We used a machine-learned model to estimate what the named method would give for every value below; these are not calculations or measurements. Some random noise has been added.

The ML-predicted DFT-HSE06 functional places the binding energy Eb (positive if bound) for neutral pair from neutral constituents for B on Si's site next to Re on Ge's site in zinc-blende SiGe (F-43m, an ordered alloy) at 0.25 eV.
Note that the ML-predicted DFT-HSE06 binding energy E_b (positive = bound) for neutral defects for a Sn vacancy adjacent to Ba replacing Sn (VSn–BaSn) in α-tin monoxide is 0.2 eV.
For reference, the ML-predicted DFT-r2SCAN dopant segregation energy (best interface site relative to the semiconductor interior, negative if the interface is preferred) for tellurium occupying one Si site at the buried interface of Ga0.9Al0.1O1.5-covered Si(001) (remark: an idealized interface; a learned potential made the glass) is -0.95 eV.
ML-predicted DFT-r2SCAN puts the energy of segregation (dopant at the optimal interface site minus dopant in the semiconductor) for the Ti_i defect at an interface site in the NiGa/Si(111) stack (remark: an idealized interface) at about -1.8 eV.
